At the ML-r2SCAN meta-GGA level, the Al_In + In_Al antisite pair in ordered In0.5Al0.5P (P-4m2) (charge: 0) shows a defect formation energy E_form of a closely spaced antisite pair of -0.1 eV.
According to ML-r2SCAN meta-GGA, the B_Zr + Zr_B antisite pair in Zr2B (R3m) (charge: 0) has a defect formation energy E_form of a closely spaced antisite pair of 5.8 eV.
At the ML-r2SCAN meta-GGA level, the Al_Pt + Pt_Al antisite pair in ScPt5Al2 (I4/mmm) (charge: 0) shows a defect formation energy E_form of a closely spaced antisite pair of 2.1 eV.
According to ML-r2SCAN+rVV10, Mg and Al on each other's sites in MgAl2SiAs4 (I-42m) (charge: 0) has a defect formation energy E_form of a closely spaced antisite pair of 0.6 eV.
According to ML-r2SCAN meta-GGA, the Rb_P + P_Rb antisite pair in RbPO3 (Pnma) (charge: 0) has a defect formation energy E_form of a closely spaced antisite pair of 6.0 eV.
According to ML-r2SCAN meta-GGA, Mg and Zn on each other's sites in SrMgZnF6 (P-31c) (charge: 0) has a defect formation energy E_form of a closely spaced antisite pair of -0.1 eV.
At the ML-r2SCAN meta-GGA level, Ge and Te on each other's sites in ZrGeTe (P4/nmm) (charge: 0) shows a defect formation energy E_form of a closely spaced antisite pair of 2.6 eV.
According to ML-r2SCAN meta-GGA, the Mg_Rb + Rb_Mg antisite pair in Rb2MgO2 (Pbcn) (charge: 0) has a defect formation energy E_form of a closely spaced antisite pair of 2.1 eV.